Surrogate-model predictions

crystal & symmetry & case & functional & result \\
\hline
diamond cubic Si & Fd-3m & Au in place of one Si atom paired with Cl on the Si site & ML-predicted HSE06 & energy gain upon Au_Si(-1) + Cl_Si(+1) → Au_Si–Cl_Si(0) 2.42 eV \\
θ-Al2O3 & C2/m & nearest-neighbour configuration of the Al vacancy and an empty Al lattice site & ML-estimated HSE06 & pair binding energy (v_Al(-2) + v_Al(-1) → v_Al–v_Al(-3)) 0.08 eV \\
alpha-quartz SiO2 & P3221 & one O atom in an interstitial position paired with an interstitial K atom at nearest-neighbour distance & ML-predicted HSE06 & binding energy (attraction positive) for K_i(+1) + O_i(-2) → K_i–O_i(-1) 3.01 eV \\
4H-SiC & P63mc & B_Si-F_C pair & surrogate HSE06 & pair binding energy (B_Si(-1) + F_C(+2) → B_Si–F_C(+1)) 2.53 eV \\
monoclinic HfO2 & - & Sc occupying one Hf site in the first coordination shell of the Si_Hf substitutional defect & ML-predicted HSE06 & binding energy of the pair in charge state -2 0.07 eV \\
wurtzite GaN & - & La occupying one Ga site immediately neighbouring the Al-on-Ga substitution & ML-estimated HSE06 & binding energy (positive if they attract) (Al_Ga(0) + La_Ga(0) → Al_Ga–La_Ga(0)) 0.07 eV \\
HfZrO4 & Pc & nearest-neighbor pair of substitutional W on the Hf sublattice and Ti replacing a Hf atom, an ordered alloy & ML-predicted HSE06 & neutral binding energy 0.11 eV \\
zinc-blende GaAs & F-43m & N-on-As substitution adjacent to substitutional Sr on the Ga site & estimated HSE06 & binding energy (positive if they attract) (between neutral defects) 0.96 eV \\
monoclinic Ga2O3 & - & nearest-neighbour configuration of one Co atom in an interstitial position and substitutional Ge on the Ga site & estimated HSE06 & binding energy at E_F = the host's own trapped hole's level -0.93 eV \\
diamond & - & nearest-neighbor pair of a Mn_i interstitial and a Be_C substitution & surrogate HSE06 & association energy for Be_C(-1) + Mn_i(+2) → Be_C–Mn_i(+1) 5.35 eV \\
wurtzite ZnO & P63mc & nearest-neighbor pair of a S_O substitution and a nitrogen atom occupying an oxygen site & ML-estimated HSE06 & binding energy at E_F = the conduction band's bottom -0.02 eV \\